| compound | symmetry | functional | cohesive energy [eV atom⁻¹] |
|---|---|---|---|
| Mg4Ta3V2Au3 | R-3m | ML-DFT-r2SCAN | 4.40 |